Surrogate-model predictions

estimated HSE06 predicts that Lu substituting for Hf and the N_i defect side by side in monoclinic HfO2 (remark: shallow levels aren't counted) has an energy of the -1/-2 transition above the valence band top of 2.87 eV. estimated HSE06 gives substitutional Nb on the Zr site directly beside Fe occupying one Zr site in monoclinic ZrO2 [P21/c] (remark: shallow levels aren't counted) a E(-1/-2) − E_VBM of 4.24 eV. estimated HSE06 gives the Ba_Si-K_i complex in 4H-SiC (remark: shallow levels aren't counted) a transition level above valence band (+1/0) of 1.01 eV. estimated HSE06 predicts that W substituting for Zr directly beside Na occupying one Hf site in HfZrO4 [Pc] (an ordered alloy) (remark: shallow levels aren't counted) has a ε(-3/-4) referenced to the valence band edge of 5.22 eV. ML-HSE06 gives Cd on Ga's site next to interstitial Ni in wurtzite GaN [P63mc] (remark: shallow levels aren't counted) a 0/-1 charge-state transition energy above the VBM of 2.4 eV. surrogate HSE06 gives iodine substituting for oxygen beside gallium at an aluminum site in alpha-Al2O3 [R-3c] (remark: shallow levels aren't counted) a -1/-3 level, VBM-referenced of 8.03 eV. estimated HSE06 predicts that a nearest-neighbor pair of Be replacing a Si atom and Al in place of one Si atom in alpha-quartz SiO2 [P3221] (remark: shallow levels aren't counted) has a transition level above valence band (-2/-3) of 4.8 eV. estimated HSE06 gives B on Ga's site next to I on As's site in zinc-blende GaAs (remark: shallow levels aren't counted) a +2/0 level, VBM-referenced of 1.14 eV.